Ge1 Nb5 in Cmmm was studied in ML-DFT (r2SCAN), where its resistivity ρ at 300 K equals 48 μΩ-cm. Within ML-DFT (r2SCAN), Ba1 Ru1 Si1 in P4/nmm is found to have a resistivity ρ at 300 K of 46 μΩ-cm.